Surrogate-model predictions

polar orthorhombic HfO2, complex of Te at an O site and W at a Hf site / surrogate HSE06 (remark: shallow levels aren't counted) / transition level below conduction band (+6/+4): 5.24 eV